Surrogate-model predictions

Calculations on interstitial S (Sᵢ) diffusion in zirconium oxide in P2₁/c (monoclinic, q = 0) with estimated hybrid DFT (HSE06) yield a migration barrier of 1.76 eV. With estimated DFT (r2SCAN), we obtain for interstitial Sn (Snᵢ) diffusion in carborundum in F-43m (3C, q = 0) a migration barrier of 2.08 eV. With ML-predicted DFT (r2SCAN), we obtain for interstitial Mn (Mnᵢ) diffusion in tin(IV) oxide in P4₂/mnm (rutile, q = +1) a migration barrier of 0.47 eV. Calculations on Pd migration by the interstitial mechanism in AlN in P63mc (wurtzite, charge +2) with ML-estimated hybrid DFT (HSE06) yield a migration barrier of 1.61 eV. With ML-hybrid DFT (HSE06), we obtain for interstitial Lu (Luᵢ) diffusion in boron nitride in F-43m (zinc-blende, q = +1) a migration barrier of 1.98 eV. Calculations on Si migration by the vacancy mechanism in GaAs in F-43m (zinc-blende, on As's site, paired with a vacancy of As, charge 0) with surrogate DFT (r2SCAN) yield a migration barrier of 2.57 eV. Calculations on interstitial S (Sᵢ) diffusion in yttrium(III) oxide in Ia-3 (bixbyite, q = 0) with ML-estimated hybrid DFT (HSE06) yield a migration barrier of 1.31 eV. With surrogate DFT (r2SCAN), we obtain for O-vacancy-assisted migration of O-site Te in silicon(IV) oxide in P3₂21 (α-quartz, q = +2) a migration barrier of 4.12 eV. With ML-estimated hybrid DFT (HSE06), we obtain for interstitial vanadium diffusion in aluminium arsenide in F-43m (zinc-blende, q = +2) a migration barrier of 1.67 eV. With ML-DFT (r2SCAN), we obtain for Ru migration by the interstitial mechanism in Ge in Fd-3m (diamond-cubic, charge 0) a migration barrier of 0.65 eV. Calculations on Ta migration by the interstitial mechanism in SnO in P4/nmm (tetragonal, charge 0) with ML-DFT (r2SCAN) yield a migration barrier of 1.17 eV. With estimated DFT (r2SCAN), we obtain for In-vacancy-assisted migration of In-site K in indium sesquioxide in Ia-3 (bixbyite, q = -5) a migration barrier of 2.26 eV. With surrogate DFT (r2SCAN), we obtain for interstitial Co (Coᵢ) diffusion in germanium oxide in P3₁21 (α-quartz, q = +3) a migration barrier of 0.45 eV. With ML-predicted DFT (r2SCAN), we obtain for Ta migration by the vacancy mechanism in ZnS in F-43m (zinc-blende, on Zn's site, paired with a vacancy of Zn, charge +1) a migration barrier of 1.82 eV. With surrogate DFT (r2SCAN), we obtain for interstitial W (Wᵢ) diffusion in scandium(III) oxide in Ia-3 (bixbyite, q = +6) a migration barrier of 2.4 eV. With ML-estimated DFT (r2SCAN), we obtain for N migration by the interstitial mechanism in LiTaO3 in R3c (rhombohedral, charge -1) a migration barrier of 0.97 eV. Calculations on interstitial Nb (Nbᵢ) diffusion in aluminium oxide in R-3c (corundum, q = +2) with ML-hybrid DFT (HSE06) yield a migration barrier of 3.05 eV. Calculations on interstitial Br (Brᵢ) diffusion in calcium difluoride in Fm-3m (fluorite-type, q = +1) with ML-estimated hybrid DFT (HSE06) yield a migration barrier of 1.25 eV. With estimated hybrid DFT (HSE06), we obtain for interstitial Ta (Taᵢ) diffusion in ordered Si₀.₅Ge₀.₅ in F-43m (ordered zinc-blende, q = +2) a migration barrier of 2.17 eV. With ML-DFT (r2SCAN), we obtain for Si-vacancy-assisted migration of Si-site Mo in cobalt disilicide in Fm-3m (fluorite-type) a migration barrier of 2.17 eV. Calculations on interstitial Zn (Znᵢ) diffusion in trisilicon tetranitride in P6₃/m (β-phase, q = +2) with estimated DFT (r2SCAN) yield a migration barrier of 0.06 eV. Calculations on interstitial Cr (Crᵢ) diffusion in zinc telluride in F-43m (zinc-blende, q = +2) with surrogate DFT (r2SCAN) yield a migration barrier of 0.74 eV. Calculations on interstitial Hf (Hfᵢ) diffusion in tungsten(IV) selenide in P6₃/mmc (bulk 2H, q = 0) with ML-estimated hybrid DFT (HSE06) yield a migration barrier of 1.78 eV. With ML-hybrid DFT (HSE06), we obtain for interstitial Zr (Zrᵢ) diffusion in elemental silicon in Fd-3m (diamond-cubic, q = +1) a migration barrier of 2.43 eV.